# Learned estimates of DFT results for known or invented materials

ML-r2SCAN meta-GGA predicts that orthorhombic SrBaGa₂ (Amm2, #38) has a stiffness coefficient c33 of 43 GPa. ML-r2SCAN meta-GGA gives Cu2PS4 (I-42m) a stiffness coefficient c33 of 60 GPa.